Machine-learning estimates, not calculations

Q: What does ML-predicted r2SCAN+rVV10 give for a tetragonal Mn3Ga (001)/monoclinic AlGa3N4 (010) [wurtzite (11-20)] junction (remark: this method failed a lab check: work of separation)?
A: The interfacial work of separation is 2.56 J/m².

Task: estimate the ML-predicted r2SCAN+rVV10 result for P63/mmc NbSe2(0001) on I4/mmm Ca2ZnN2(001) (remark: this method failed a lab check: work of separation).
Answer: interfacial work of separation 0.85 J/m²

Task: estimate the ML-predicted r2SCAN+rVV10 result for a hexagonal Ti2InN (0001)/cubic SiC2N4 (111) junction (remark: this method failed a lab check: work of separation).
Answer: interfacial work of separation 2.44 J/m²

Q: What does ML-predicted r2SCAN+rVV10 give for a tetragonal Pt2Si (112)/monoclinic Cu2SiSe3 (010) junction (remark: this method failed a lab check: work of separation)?
A: The interfacial work of separation is 1.58 J/m².

Task: estimate the ML-predicted r2SCAN+rVV10 result for a hexagonal Co (0001)/hexagonal MoC (11-20) junction.
Answer: interfacial work of separation 4.18 J/m²

Task: estimate the ML-predicted r2SCAN+rVV10 result for a 3C-Ag (100)/trigonal TiS2 (0001) junction (remark: this method failed a lab check: work of separation).
Answer: interfacial work of separation 1.23 J/m²

Task: estimate the ML-predicted r2SCAN+rVV10 result for a sillenite-type Bi12GeO20 (100)/matlockite-type BaHBr (001) junction.
Answer: interfacial work of separation 0.39 J/m²

Task: estimate the ML-predicted r2SCAN+rVV10 result for a rhombohedral perovskite LaCuO3 (11-20)/orthorhombic Pd3S (001) junction.
Answer: interfacial work of separation 1.82 J/m²

Task: estimate the ML-predicted r2SCAN+rVV10 result for an α-Ga (001)/orthorhombic NiSi (111) junction.
Answer: interfacial work of separation 2.54 J/m²

Task: estimate the ML-predicted r2SCAN+rVV10 result for a trigonal La2O2S (01-11)/scheelite-type CaZnF4 (101) junction.
Answer: interfacial work of separation 1.06 J/m²

Q: What does ML-predicted r2SCAN+rVV10 give for a MgCu2-type ZrW2 (111)/tetragonal Pt2Si (101) junction?
A: The interfacial work of separation is 4.16 J/m².

Q: What does ML-predicted r2SCAN+rVV10 give for an orthorhombic ScSi (010)/rhombohedral BaTiO3 (11-20) junction (remark: this method failed a lab check: work of separation)?
A: The interfacial work of separation is 1.51 J/m².

Task: estimate the ML-predicted r2SCAN+rVV10 result for an orthorhombic V3B4 (110)/orthorhombic NiSi (001) junction.
Answer: interfacial work of separation 3.33 J/m²

Task: estimate the ML-predicted r2SCAN+rVV10 result for P6/mmm SrPd5(10-10) on Fm-3m ScSe(100).
Answer: interfacial work of separation 2.77 J/m²

Task: estimate the ML-predicted r2SCAN+rVV10 result for a cubic ScPt3 (111)/hexagonal LaZn5 (0001) junction.
Answer: interfacial work of separation 3.58 J/m²

Task: estimate the ML-predicted r2SCAN+rVV10 result for Fd-3m Bi2Sn2O7(110) on R-3m KPrO2(10-14).
Answer: interfacial work of separation 1.07 J/m²

Q: What does ML-predicted r2SCAN+rVV10 give for Pd(111) on B-ended YB2(0001) (aluminium diboride structure) (remark: this method has passed no lab check, and failed one on pairs that react)?
A: The interfacial work of separation is 4.94 J/m².

Task: estimate the ML-predicted r2SCAN+rVV10 result for Pm-3n Nb3Sn(100) on Cmcm TiSi2(010).
Answer: interfacial work of separation 3.43 J/m²

Q: What does ML-predicted r2SCAN+rVV10 give for Al(111) on BaO(110) (rock salt structure) (remark: this method failed a lab check: a work of adhesion's change between two substrates)?
A: The interfacial work of separation is 1.44 J/m².

Task: estimate the ML-predicted r2SCAN+rVV10 result for a monoclinic Ni3Sn4 (100)/hexagonal MnAs (10-10) junction.
Answer: interfacial work of separation 2.07 J/m²

Q: What does ML-predicted r2SCAN+rVV10 give for a β-Co (111)/rhombohedral Ni3Se2 (10-11) junction?
A: The interfacial work of separation is 2.27 J/m².

Task: estimate the ML-predicted r2SCAN+rVV10 result for a β-DyH2 (110)/half-Heusler LiAlSi (110) junction (remark: this method failed a lab check: work of separation).
Answer: interfacial work of separation 1.3 J/m²

Q: What does ML-predicted r2SCAN+rVV10 give for a tetragonal NbP (101)/rhombohedral Bi (0001) junction?
A: The interfacial work of separation is 1.06 J/m².

Task: estimate the ML-predicted r2SCAN+rVV10 result for Pm-3m NbRh3(100) on Pnma NiGe(011).
Answer: interfacial work of separation 3.79 J/m²